ML-r²SCAN gives MoCrAs (space group P-62m) a longitudinal sound velocity vL of 5.49 km/s.